Surrogate-model predictions

Within ML-predicted r2SCAN+rVV10, Zr(0001) on HfO2(−111) (baddeleyite structure) (remark: this method failed a lab check: a work of adhesion's change between two substrates) is found to have an interface separation energy of 2.3 J/m².

Within ML-predicted r2SCAN+rVV10, P21/m ZrTe3(001) on C2/m Nb2Se(100) is found to have a work of separation per unit area of 0.99 J/m².

cubic CoSi(100)/tetragonal Ba₃In₂O₆(001) was studied in ML-predicted r2SCAN+rVV10 (remark: this method failed a lab check: work of separation), where its work of separation per unit area equals 1.83 J/m².

Within ML-predicted r2SCAN+rVV10, Pt₃Sn(111) on a Sb₂O₃(100) substrate (remark: this method failed a lab check: a work of adhesion's change between two substrates) is found to have an interface separation energy of 0.74 J/m².

cubic Cu₃Au(110)/tetragonal TiAl₃(112) was studied in ML-predicted r2SCAN+rVV10, where its work of separation per unit area equals 2.92 J/m².

orthorhombic Cu₃Al(021)/cubic ScAl₃(100) was studied in ML-predicted r2SCAN+rVV10, where its work of separation per unit area equals 2.73 J/m².

Within ML-predicted r2SCAN+rVV10, cubic NdPt₂(110)/orthorhombic BaAu₂P₄(001) (remark: this method failed a lab check: work of separation) is found to have a work of separation per unit area of 2.34 J/m².

orthorhombic HfTe₅(010)/cubic Mo(111) was studied in ML-predicted r2SCAN+rVV10, where its work of separation per unit area equals 2.07 J/m².

Within ML-predicted r2SCAN+rVV10, tetragonal IrO₂(110)/hexagonal NbB₂(101̄1) is found to have a work of separation per unit area of 2.83 J/m².

cubic BeTe(111)A/rhombohedral SmSI(0001) was studied in ML-predicted r2SCAN+rVV10, where its work of separation per unit area equals 0.42 J/m².

cubic Cu(110)/trigonal ZrTe₂(0001) was studied in ML-predicted r2SCAN+rVV10, where its work of separation per unit area equals 1.24 J/m².

R-3c LaCuO3(10-14) on Fm-3m NbN(100) was studied in ML-predicted r2SCAN+rVV10, where its work of separation per unit area equals 4.66 J/m².

Within ML-predicted r2SCAN+rVV10, tetragonal MgF₂(100)/tetragonal BaCu₂O₂(001) is found to have a work of separation per unit area of 0.59 J/m².

Within ML-predicted r2SCAN+rVV10, cubic LaRh₂(110)/hexagonal Ti₂AlC(0001) is found to have a work of separation per unit area of 4.19 J/m².

cubic Ac(110)/monoclinic Ti₈Se₃(001) was studied in ML-predicted r2SCAN+rVV10, where its work of separation per unit area equals 1.92 J/m².

Within ML-predicted r2SCAN+rVV10, Im-3m Na(100) on P4/nmm SrTiN2(001) (remark: this method failed a lab check: work of separation) is found to have a work of separation per unit area of 0.42 J/m².

Within ML-predicted r2SCAN+rVV10, I4/m Zr5Te4(110) on Fm-3m KCl(110) (remark: this method failed a lab check: work of separation) is found to have a work of separation per unit area of 0.42 J/m².

trigonal SiTe₂(0001)/tetragonal Ta₂Si(101) was studied in ML-predicted r2SCAN+rVV10, where its work of separation per unit area equals 2.15 J/m².

Within ML-predicted r2SCAN+rVV10, orthorhombic CuSe₂(010)/trigonal Ag₂F(011̄1) is found to have a work of separation per unit area of 0.85 J/m².

orthorhombic Ga(001)/cubic Ge(100) was studied in ML-predicted r2SCAN+rVV10 (remark: this method failed a lab check: work of separation), where its work of separation per unit area equals 1.33 J/m².

Within ML-predicted r2SCAN+rVV10, Pm-3m HoRh(111) on Fm-3m PbF2(111) (remark: this method failed a lab check: work of separation) is found to have a work of separation per unit area of 1.73 J/m².

Rh(001) on V2C(110) (ζ-Fe2N structure) was studied in ML-predicted r2SCAN+rVV10 (remark: this method has passed no lab check, and failed one on pairs that react), where its interface separation energy equals 5.53 J/m².

rhombohedral MgPSe₃(0001)/hexagonal K₃P(101̄0) was studied in ML-predicted r2SCAN+rVV10, where its work of separation per unit area equals 0.39 J/m².

cubic RhSi(111)/cubic CeO₂(111) was studied in ML-predicted r2SCAN+rVV10 (remark: this method failed a lab check: work of separation), where its work of separation per unit area equals 1.9 J/m².

tetragonal YB₄(110)/orthorhombic Cu₃Al(021) was studied in ML-predicted r2SCAN+rVV10, where its work of separation per unit area equals 3.03 J/m².

Within ML-predicted r2SCAN+rVV10, hexagonal Mg(0001)/trigonal Co₂AlSi₂(112̄0) is found to have a work of separation per unit area of 2.13 J/m².

Within ML-predicted r2SCAN+rVV10, cubic TmIn₃(100)/tetragonal Ta₃B₂(100) is found to have a work of separation per unit area of 3.41 J/m².

Within ML-predicted r2SCAN+rVV10, rhombohedral KNdS₂(101̄4)/hexagonal AgAlO₂(101̄0) is found to have a work of separation per unit area of 0.73 J/m².

Within ML-predicted r2SCAN+rVV10, orthorhombic HfGe₂(010)/monoclinic NbSb₂(201̄) is found to have a work of separation per unit area of 2.01 J/m².

Within ML-predicted r2SCAN+rVV10, hexagonal Tl(101̄0)/monoclinic BiVO₄(010) (remark: this method failed a lab check: work of separation) is found to have a work of separation per unit area of 0.64 J/m².

Fd-3m YRh2(100) on F-43m BeSe(100) was studied in ML-predicted r2SCAN+rVV10 (remark: this method failed a lab check: work of separation), where its work of separation per unit area equals 2.46 J/m².

orthorhombic Ni₂Si(001)/cubic DyH₂(111) was studied in ML-predicted r2SCAN+rVV10, where its work of separation per unit area equals 2.56 J/m².